Neural-network predictions for known or invented materials (not first-principles results).

Task: estimate the ML-r2SCAN meta-GGA result for crystalline Os/a-ZrO$_{2}$ (remark: a learned potential made the glass).
Answer: unrelaxed work of separation 1.7 J/m²

Task: estimate the ML-r2SCAN meta-GGA result for the (1 1 1) orthorhombic Ni$_{6}$PrTb$_{2}$B$_{12}$ surface (Pbam).
Answer: work function 3.8 eV

Task: estimate the ML-r2SCAN+rVV10 result for non-crystalline (CaO)$_{0.817}$(Ga$_{2}$O$_{3}$)$_{0.075}$(ZnO)$_{0.108}$ (remark: a learned potential made the glass).
Answer: formation energy -2.8 eV/atom

Task: estimate the ML-r2SCAN meta-GGA result for a neutral S vacancy in Dy14MgZrSe6S18 (C2) (S-rich).
Answer: defect formation energy 4.5 eV

Q: What does ML-r2SCAN+U and HSE06 give for monoclinic HfY$_{2}$CaSe$_{6}$ (C2/c)?
A: The electronic permittivity is 6.3.

Task: estimate the ML-r2SCAN meta-GGA result for monoclinic Sn$_{5}$Rh$_{2}$Sc$_{4}$ (P2/m).
Answer: plasma frequency 4.1 eV

Task: estimate the ML-r2SCAN+rVV10 result for Re(0001) bonded to zinc blende-type SiC(110) (remark: this method failed a lab check).
Answer: work of separation 3.9 J/m²

Task: estimate the ML-r2SCAN meta-GGA result for the (0 0 1) tetragonal RhCoLaGe$_{2}$ surface (I$\bar{4}$m2).
Answer: work function 2.1 eV